Learned estimates of DFT results

C6H4CsMoO3 (space group P21/c), Cs vacancy (VCs) / ML-r2SCAN+rVV10 with HSE06 band edges (remark: further charges may be stable) / (0/1-) charge transition level above the VBM: 0.99 eV
AgCoCdSiTe4 (space group I-4), Co vacancy (VCo) / ML-r2SCAN+rVV10 with HSE06 band edges (remark: further charges may be stable) / (0/1-) charge transition level above the VBM: 0.31 eV
LuSbSe3 (space group C2/c), Se antisite on the Lu site (SeLu) / ML-DD-RSH-CAM (remark: further charges may be stable) / (0/1-) charge transition level above the VBM: 0.69 eV
CaMg2As2 (space group P-3m1), As vacancy (VAs) / ML-DD-RSH-CAM (remark: further charges may be stable) / (0/1-) charge transition level above the VBM: 2.20 eV
Sr2Sn (space group Pnma), Tc-for-Sr substitution (TcSr) / ML-HSE (remark: further charges may be stable) / (0/1-) charge transition level above the VBM: 0.43 eV
InGeO3 (space group P-31m), Ge vacancy / ML-r2SCAN with HSE06 band edges (remark: further charges may be stable) / (0/1-) charge transition level above the VBM: 1.43 eV
Ca5Sn2As6 (space group Pbam), Li-for-Ca substitution (LiCa) / ML-HSE (remark: further charges may be stable) / (0/1-) charge transition level above the VBM: 0.01 eV
NaS2 (sodium tetrasulfide) (space group I-42d), N-for-S substitution (NS) / ML-r2SCAN with HSE06 band edges (remark: further charges may be stable) / (0/1-) charge transition level above the VBM: 2.01 eV
Ge7Si9 (space group Pm), N-for-Ge substitution (NGe) / ML-r2SCAN with HSE06 band edges (remark: further charges may be stable) / (0/1-) charge transition level above the VBM: 0.55 eV
BaSe2 (barium diselenide) (space group C2/c), Mg-for-Se substitution (MgSe) / ML-HSE (remark: further charges may be stable) / (0/1-) charge transition level above the VBM: 1.44 eV
NbSnO5 (space group P21/c), Sn on Nb's site / ML-r2SCAN with HSE06 band edges (remark: further charges may be stable) / (0/1-) charge transition level above the VBM: 1.05 eV
C9H12N8 (space group P-1), N self-interstitial (N(i)) / ML-r2SCAN with HSE06 band edges (remark: further charges may be stable) / (0/1-) charge transition level above the VBM: 2.47 eV